Estimates, from a fitted model

Columns: ML-estimated ionization potential [eV]; ML-estimated bandgap [electron volts]
ZrS0.64Se1.36 is 6.4, 1.26
Ge2Se3 is 5.7, 1.91
Na4MnAs2 is 3.0, 1.02
SnH5CCl3N2 is 6.8, 3.42
K5LiSn3Sb4 is 3.1, 0.66
B2MoP4 is 5.4, 0.78
BaSnS3 is 6.0, 1.69
CdH4C3SClP3 is 6.4, 3.08
RbTeCl3 is 6.3, 2.30
Br4Te is 7.1, 2.41
Cs2AgBi0.13Sb0.87Br6 is 6.1, 2.14
BSe is 5.7, 2.78
Sr3Sn3W2N10 is 5.2, 1.97
Cs3Ga2I9 is 6.2, 2.40
Te3Se7Cl4 is 5.9, 1.73
GaSb0.87As0.13 is 4.9, 0.64
LiC3S0.92I2NO0.08 is 6.0, 2.29
Sr4Cd2SbAs3 is 3.8, 1.07
InO3 is 7.2, 3.18
TiSe0.13S1.87 is 6.3, 0.53
In2O is 4.8, 0.87
CoBr is 6.0, 2.18
Au0.5Al0.5I is 5.9, 2.73
Cu1.69Li0.31SnS3 is 5.5, 1.10